{"compound": "monoclinic Mg2Hg4Te2S7", "space_group": "P2/c, no. 13", "method": "ML-r2SCAN and PBEsol+U", "static relative permittivity": 17.5}
{"compound": "triclinic SrNb2O6", "space_group": "P-1, no. 2", "method": "ML-HSE06", "static relative permittivity": 15.2}
{"compound": "triclinic Ca5O2(AsO4)2", "space_group": "P-1, no. 2", "method": "ML-r2SCAN+U, with HSE06's ε∞", "static relative permittivity": 10.1}
{"compound": "tetragonal Ba6Ca4Sc5Sb5O30", "space_group": "P-4m2, no. 115", "method": "ML-r2SCAN+U and HSE06", "static relative permittivity": 21.8}